amorphous gallium aluminum indium zinc oxide (Ga<sub>0.6</sub>Al<sub>0.2</sub>In<sub>0.14</sub>Zn<sub>0.06</sub>O<sub>1.47</sub>) by ML-r2SCAN+rVV10 (remark: a learned potential made the glass) -> density 5.12 g/cm³
monoclinic KCrGe<sub>2</sub>SeS<sub>6</sub> (C2, no. 5) by ML-r2SCAN+rVV10 -> hole mass 3.03 m_e
Ag2InYO4 (P-3m1), Ag on In's site by ML-HSE06 (remark: further charges may be stable) -> transition level above valence band (+1/0) 0.08 eV
monoclinic nickel hafnium sulfide (NiHf<sub>2</sub>S<sub>4</sub>) (Cm, no. 8) by ML-r2SCAN -> mean electron mass 0.76 m_e
orthorhombic sodium silver oxide (Na<sub>3</sub>AgO<sub>2</sub>) (Ibam, no. 72), Sr dopant on a Na site by ML-HSE06 (remark: further charges may be stable) -> transition level above valence band (+1/0) 2.08 eV
crystalline Hf<sub>3</sub>TiC<sub>4</sub> gate electrode on a-ZrO<sub>2</sub> by ML-r2SCAN (remark: a learned potential made the glass; this method failed a lab check) -> effective work function 4.57 eV
hexagonal tungsten molybdenum sulfide (W<sub>3</sub>MoS<sub>8</sub>) (P-6m2, no. 187), Mo–W antisite pair, charge: 0 by ML-r2SCAN+rVV10 -> energy to exchange two nearby atoms -0.09 eV
two-layer SrThCl<sub>6</sub> by ML-r2SCAN+rVV10 (remark: this method failed a lab check) -> work of separation 0.413 J/m²
monoclinic lanthanum palladium chloride (LaPd<sub>2</sub>Cl<sub>11</sub>) (Cm, no. 8) by ML-r2SCAN -> shear modulus 6.3 GPa
orthorhombic thulium copper oxide (TmCuO<sub>2</sub>) (Pnnm, no. 58) by ML-HSE06 (remark: 4f levels left out) -> predicted band gap 3.59 eV
rhombohedral S<sub>3</sub>Se<sub>4</sub> (R-3m, no. 166) by ML-vdW-DF-cx -> energy of formation 0.16 eV/atom
Ba2Al10O17 (P-1), neutral Ba vacancy, Ba-rich by ML-r2SCAN -> defect formation energy 10.79 eV
two-layer HfTe<sub>2</sub>O<sub>8</sub> by ML-r2SCAN+rVV10 (remark: this method failed a lab check) -> work of separation 0.491 J/m²
tetragonal Ga<sub>3</sub>Ni<sub>3</sub>GeSb<sub>2</sub> (I4/mmm, no. 139) by ML-r2SCAN -> phonon-limited resistivity at 300 K 18.1 μΩ cm
tetragonal HfZrPdAu intermetallic (P4mm, no. 99) by ML-r2SCAN -> shear modulus 63 GPa
PbZr0.5Ti0.5O3/LaAl0.5In0.5O3 on Sr0.5Pb0.5TiO3(001) by an ML model of a dielectric-dependent hybrid + spin-orbit coupling (remark: this method failed a lab check) -> hole barrier from the first layer into the second 1.15 eV
rhombohedral ScSb<sub>3</sub>Te<sub>6</sub> (R-3m, no. 166), antisite Sb on the Te sublattice by ML-r2SCAN+rVV10 with HSE06 band edges (remark: further charges may be stable) -> transition level above valence band (0/-1) 0.00 eV
trigonal gadolinium indium uranium oxide (GdInUO<sub>6</sub>) (P-31c, no. 163), temp. 300 K by ML-r2SCAN -> isotopically pure lattice thermal conductivity 5.6 W/(m K)
tetragonal Ca<sub>3</sub>SbI<sub>3</sub> (I-4, no. 82), (100) face, from the bulk band edges by ML-r2SCAN+rVV10 -> ionization energy 4.72 eV
amorphous SiO2/HfO2 with an oxide layer of 50% V and 50% Mg by ML-r2SCAN (remark: a learned potential made the glass; this method failed a lab check; the HfO2 is largely crystalline) -> threshold shift -0.206 V
orthorhombic strontium iron cobalt nitride (Sr<sub>3</sub>FeCo<sub>10</sub>N<sub>5</sub>) (Immm, no. 71) by ML-PBEsol, from the Fermi surface -> mean plasma frequency 1.86 eV
orthorhombic zirconium cobalt nitride (Zr<sub>3</sub>CoN) (Cmcm, no. 63), migration of the N vacancy, path: the easiest by ML-r2SCAN on a learned potential's paths -> migration barrier 2.70 eV
Fm-3m NaI(100) grown on F-43m BN(110) by ML-r2SCAN+rVV10 with HSE06 band edges -> valence offset (film less substrate) 1.77 eV
V2S2O11 (R-3m) by ML-r2SCAN -> electronic permittivity by r2SCAN 5.57
amorphous silicon calcium phosphorus oxide (Si<sub>0.67</sub>Ca<sub>0.25</sub>P<sub>0.08</sub>O<sub>1.79</sub>) by ML-r2SCAN+rVV10 (remark: a learned potential made the glass) -> formation energy -3.03 eV/atom
monoclinic C<sub>2</sub>H<sub>6</sub>O<sub>6</sub>P<sub>2</sub>Pu (P2<sub>1</sub>/c, no. 14) by ML-r2SCAN+rVV10 -> hole mass 13.0 m_e
orthorhombic Ca<sub>4</sub>NF<sub>5</sub> (Immm, no. 71), (103) face, from the bulk band edges by ML-HSE06 -> ionization energy 3.75 eV
Ce2MgFe2ICl13 (P21) by ML-r2SCAN+U+rVV10 -> hole mass 30.9 m_e
monoclinic Gd<sub>2</sub>MgSiO<sub>6</sub> (P2<sub>1</sub>/c, no. 14) by ML-r2SCAN -> predicted band gap 4.78 eV
triclinic ZnCdSeS (P-1, no. 2) by ML-r2SCAN -> hole mass 0.77 m_e
tetragonal calcium cadmium oxide (Ca<sub>4</sub>CdO<sub>5</sub>) (I4/m, no. 87) by ML-HSE06 with spin-orbit coupling where it matters, over all directions -> mean electron mass 0.41 m_e
a-Nd<sub>0.8</sub>Ta<sub>0.2</sub>O<sub>1.7</sub>/GaN by ML-r2SCAN with hybrid band edges (remark: a learned potential made the glass; this method failed a lab check; 4f levels left out) -> electron barrier 1.64 eV